Properties predicted by machine learning for possibly hypothetical materials (not simulated directly):

Crystal	Space group	Case	Functional	Remark	Result
amorphous Si₀.₅₆Mg₀.₃₆Ti₀.₀₈O₀.₉₈N₀.₄₄	-	-	an ML model of a learned potential	-	density 2.80 g/cm³
Tm2AlTe	Cmcm	-	ML-HSE06	4f levels left out	predicted band gap 0.00 eV
Zn₆Pd₃Sr₂	P-62m	-	ML-r²SCAN	-	predicted band gap 0.00 eV
amorphous (SnO₂)₀.₆₃₅(In₂O₃)₀.₁₂₆(ZnO)₀.₁₆₈(Ga₂O₃)₀.₀₇₂	-	-	ML-r2SCAN+rVV10	a learned potential made the glass	density 6.45 g/cm³
MgLa/aluminum phosphide (110) interface	-	-	ML-r2SCAN with HSE06 band edges	this method failed a lab check	electron barrier 0.50 eV
NiCrV₂Al₂Mn₂	P1	-	ML-r²SCAN	-	shear modulus 81 GPa
LiTl(CO3)2	R-3	-	ML-r²SCAN	-	hole mass 3.5 m_e
Li6Nb4O13	P21	-	ML-r²SCAN	-	mean electron mass 2.8 m_e
C₁₂H₁₈N₄O₂	C2/c	-	ML-HSE06	-	electronic permittivity 2.68
Ga₂Se₃	C2/m	missing Ga atom (VGa)	ML-HSE06	further charges may be stable	transition level above valence band (+1/0) 0.39 eV
amorphous Si₀.₆₁B₀.₂₂Mg₀.₁₇O₁.₂₁N₀.₃₄	-	-	ML-r2SCAN with HSE06's shift	a learned potential made the glass; this method failed a lab check	predicted Tauc gap 5.76 eV
Mg4AuSn	Pnma	-	ML-r²SCAN	-	bulk modulus 53 GPa
ZnCuLaSrSi₂	P3m1	-	ML-r²SCAN	-	energy of formation -0.58 eV/atom
Al₃ZrRu₂	P4/mmm	-	ML-r²SCAN	-	shear modulus 97 GPa
Cd₂NaCs₅BrCl₉	P-31m	-	ML-r2SCAN+rVV10	-	energy of formation -2.01 eV/atom
ReSr₂NaN₄	P2₁/m	-	ML-r²SCAN	-	hole mass 3.05 m_e
Ba2RaAs3S3	P-1	at 300 K	ML-r2SCAN+rVV10	-	isotopically pure lattice thermal conductivity 1.33 W/(m K)
MgCAsSb	P2₁/m	-	ML-r²SCAN	without LO-TO splitting	top optical phonon 1064 cm-1
NiMg₄Te₄	R3m	Al-for-Mg substitution (AlMg)	ML-HSE06	further charges may be stable	transition level above valence band (0/-1) 1.43 eV
ZrTa2	Pnma	-	ML-r²SCAN	-	plasma frequency 4.04 eV
crystalline ReZr gate electrode on alumina	-	-	ML-r²SCAN	a learned potential made the glass	unrelaxed work of separation 3.89 J/m²
In₃HgPt₂	Pn-3m	(100)-oriented surface	ML-r2SCAN+rVV10	-	work function 4.29 eV
Au₁₂Ag₃Pt	P2₁/m	-	ML-GGA-PBEsol	-	phonon-limited resistivity at 300 K 4.23 μΩ cm
HfSi2 on GaSb(001)	-	-	ML-r²SCAN	-	interface energy 0.61 J/m²
C₁₂H₂₆O₂	P2₁/c	-	ML-r2SCAN+rVV10	-	mean electron mass 2.55 m_e
OsErB₄	Pbam	-	ML-r²SCAN	-	mean linear thermal expansion at 300 K 5.6 ppm/K
HfMn2W2B4C3	P-6m2	(10-13) surface	ML-GGA-PBEsol	-	surface energy 3.34 J/m2
Te₂₄O₄₉	P1	-	ML-r2SCAN+rVV10	-	predicted band gap 3.02 eV
Hf₃Si₂/cadmium selenide (000-1) interface	-	-	ML-r²SCAN	-	interface energy -0.05 J/m²
AgTlSe2	P-1	(001) surface, from the bulk band edges	ML-r2SCAN+rVV10	-	ionization energy 4.97 eV
cubic xenon(100) on an orthorhombic scandium(III) sulfide (001) substrate	-	-	ML-r2SCAN+rVV10 with HSE06 band edges	-	valence offset (film less substrate) -2.56 eV
ZnSbAs₂	P-4m2	-	ML-r2SCAN+rVV10	-	energy of formation -0.04 eV/atom